Properties predicted by machine learning for real and hypothetical materials:

Calculations on RaTa2O6 (P63/mcm, no. 193) with ML-r²SCANh yield a static k value of 14.6.